Surrogate-model predictions

Q: What does estimated r2SCAN meta-GGA give for carbon-vacancy-assisted migration of carbon-site aluminum in diamond-cubic C (Fd3̄m, cubic) (singly positive)?
A: The migration barrier is 9.19 eV.

Task: estimate the ML-r2SCAN meta-GGA result for Asᵢ migration in bixbyite Sc₂O₃ (Ia3̄, cubic) (net charge +5).
Answer: migration barrier 2.19 eV

Q: What does ML-predicted r2SCAN meta-GGA give for nitrogen-vacancy-assisted migration of nitrogen-site palladium in rock-salt ZrN (Fm3̄m, cubic)?
A: The migration barrier is 3.78 eV.

Task: estimate the surrogate r2SCAN meta-GGA result for hafnium-vacancy-assisted migration of hafnium-site yttrium in monoclinic HfO₂ (P2₁/c, monoclinic) (net charge -5).
Answer: migration barrier 2.75 eV

Task: estimate the ML-predicted r2SCAN meta-GGA result for Pᵢ migration in zinc-blende AlAs (F4̄3m, cubic) (net charge 0).
Answer: migration barrier 0.96 eV

Task: estimate the surrogate HSE06 hybrid DFT result for Cᵢ migration in rutile GeO₂ (P4₂/mnm, tetragonal) (net charge 0).
Answer: migration barrier 1.73 eV

Q: What does ML-predicted r2SCAN meta-GGA give for aluminum-vacancy-assisted migration of aluminum-site copper in corundum Al₂O₃ (R3̄c, rhombohedral) (net charge -5)?
A: The migration barrier is 2.25 eV.

Q: What does estimated r2SCAN meta-GGA give for interstitial vanadium diffusion in 3C-SiC (F4̄3m, cubic) (doubly positive)?
A: The migration barrier is 2.87 eV.